Estimates, from a fitted model

For each compound: ML-estimated formation enthalpy [eV/atom]; ML-estimated Debye temperature [K]; ML-estimated bulk modulus [GPa]; ML-estimated thermal conductivity λ [W/m·K]; ML-estimated shear modulus μ [gigapascals]
FeCaGe: -0.41 319 69 3.58 40.4
ErGd: -0.09 178 41 8.4 25.2
SiPd2O4: -1.66 393 120 9.4 44.9
LaRh (Pm-3m): -0.70 182 80 36.1 20.3
SbS₂O₉: -1.39 313 27 3.59 20.5
Cu₂LiSe₂: -0.56 234 53 7.7 18.6
Co₄Sc₃Ge₄: -0.67 421 140 6.4 74
LuSCl: -2.43 208 32 3.94 19.5
TmSCl: -2.48 215 31 3.57 18.7
PrGeBO5: -2.88 505 140 3.11 67
CuRb₂O₂: -1.23 217 36 1.72 14.3
Zr0.85Hf0.15H1.96: -0.57 381 120 23.6 34.7
LuFO (P4/nmm): -4.15 375 140 5.1 71
MnH₂Pb₂W₂O₁₀: -1.78 261 60 1.19 28.4
SrMg₁.₁Ga₀.₉: -0.31 259 34 14.8 19.4
Pt4B11: -0.05 438 240 32.7 98